Estimates, from a fitted model

Meanwhile, the ML-estimated linear thermal expansion coefficient of FeO(NO3) is 15.7 10⁻⁶/K.
Take the ML-estimated bulk modulus of K0.99Rb0.01H to be 17.4 GPa.
For Ba2ZrAg2Se5: ML-estimated bandgap ≈ 1.40 electronvolts
<!-- Re0.89Mo0.11 (I-43m) ML-estimated θ_D: 361 K -->